Approximate values from a learned model for real and hypothetical materials (not first-principles results)

[ML-r²SCAN+rVV10] Lu24As7PSe24 [I4132], (310) surface, from the bulk band edges: ionisation energy = 4.95 eV
[ML-DFT (r2SCAN)] Cr1 S3(301) [I23], from the bulk band edges: ionisation energy = 5.59 eV